Values estimated by a neural network (not calculations)

ML-r2SCAN+rVV10 run on AlKTe3 in P21/c finished: elastic constant (C66) = 5.0 GPa
ML-r2SCAN run on Co4Sb2Ir3Pt3 in P4/m finished: elastic constant (C66) = 79.8 GPa
ML-r2SCAN run on Sc5Fe4Cu2Pt19 in P4/mmm finished: elastic constant (C66) = 104.8 GPa
ML-r2SCAN+U run on SiWO4 in I41md finished: elastic constant (C66) = 63.7 GPa
ML-r2SCAN run on SrZnO2 (strontium zincate) in Pnma finished: elastic constant (C66) = 54.8 GPa
ML-r2SCAN run on Cu3SiPt2Au4 in Cmmm finished: elastic constant (C66) = 44.2 GPa
ML-r2SCAN run on In4Sn4Ca3 in Immm finished: elastic constant (C66) = 14.3 GPa
ML-r2SCAN run on Bi2MnAg2S6 in C2/m finished: elastic constant (C66) = 24.6 GPa
ML-r2SCAN+rVV10 and r2SCAN run on CdC4O3 in Ima2 finished: elastic constant (C66) = 10.6 GPa
ML-r2SCAN run on Sc8PdY2 in P4/mmm finished: elastic constant (C66) = 30.7 GPa
ML-r2SCAN run on Ce8Si5Sb in I-4 finished: elastic constant (C66) = 34.1 GPa
ML-r2SCAN run on Al5Cr in Cmmm finished: elastic constant (C66) = 67.3 GPa
ML-r2SCAN+rVV10 run on AlAgSbAsAu4S8 in Cc finished: elastic constant (C66) = 13.5 GPa
ML-r2SCAN run on Ti5AlSn3 in P4/nmm finished: elastic constant (C66) = 81.2 GPa
ML-r2SCAN run on ZrSc13Ag6As3 in P42/mmc finished: elastic constant (C66) = 41.6 GPa
ML-r2SCAN run on Mg5Rh6Mn in Cmmm finished: elastic constant (C66) = 51.2 GPa
ML-r2SCAN run on ScY5S6 in C2/m finished: elastic constant (C66) = 51.2 GPa
ML-r2SCAN run on In4HfMg2 in I4/mmm finished: elastic constant (C66) = 43.2 GPa
ML-r2SCAN+U run on CrAgLaSrO6 in Pc finished: elastic constant (C66) = 37.6 GPa
ML-r2SCAN run on Fe4Ta5Ge4 in I4/m finished: elastic constant (C66) = 108.2 GPa
ML-r2SCAN run on Ni4La3Ca3 in Amm2 finished: elastic constant (C66) = 17.6 GPa
ML-r2SCAN run on AgTcNaF7 in Pbcn finished: elastic constant (C66) = 8.3 GPa
ML-r2SCAN run on NiBaS2 in P4/nmm finished: elastic constant (C66) = 40.5 GPa
ML-r2SCAN run on K2Rb2TeO5 in P42/mnm finished: elastic constant (C66) = 20.5 GPa